Estimates, from a fitted model

Columns: ML-estimated shear modulus [GPa]; ML-estimated Debye temperature θ_D [K]; ML-estimated thermal conductivity [W/(m K)]
Ta₅SnB₂: 130, 368, 23.1
BaHgTeSe: 15, 152, 0.436
Sr3PbC: 24, 209, 1.13
ScTaO₄ (I4₁md): 90, 527, 6.0
SeI₆: 5.0, 99.2, 0.60
Rb₂Pr₂H₆Se₇: 10, 173, 0.94
PbHfF6: 27, 250, 1.10
Rb₃B₂₀ (Cmmm): 110, 778, 39.1
YRh₅H₆: 58, 381, 22.1
FeNNb₂: 110, 434, 16.2
GdZr₃BO: 71, 352, 7.2
NbGa (Pm-3m): 73, 366, 29.6
Sb₅S₇I (P2₁/c): 14, 189, 0.93
SrY2Al2O7: 110, 655, 3.96
Cr₁.₂₆Au₃.₇₄: 37, 189, 26.5
Na3GaF6: 26, 412, 2.99